{"compound": "W/AlGaN2(000-1) interface", "method": "ML-r²SCAN", "interfacial energy [J/m^2]": 1.92}
{"compound": "TiPt8 on Cd2SeTe(001)", "method": "ML-r²SCAN", "interfacial energy [J/m^2]": 0.74}
{"compound": "Ti2Ga on Cd2SeTe(001)", "method": "ML-r²SCAN", "interfacial energy [J/m^2]": 0.17}
{"compound": "V3Pt on GaP(001)", "method": "ML-r²SCAN", "interfacial energy [J/m^2]": 0.69}
{"compound": "Ru2B3 on ZnO(0001)", "method": "ML-r²SCAN", "interfacial energy [J/m^2]": 0.27}
{"compound": "Ni2Si on AlGaN2(0001)", "method": "ML-r²SCAN", "interfacial energy [J/m^2]": 1.99}
{"compound": "AuAl2 on GaN(000-1)", "method": "ML-r²SCAN", "interfacial energy [J/m^2]": 0.97}
{"compound": "Ti2N on In2AsP(110)", "method": "ML-r²SCAN", "interfacial energy [J/m^2]": 0.74}